bilayer Mn2SbTe2
functional: ML-r2SCAN+rVV10
remark: this method failed a lab check
separation energy per unit area: 0.44 J m-2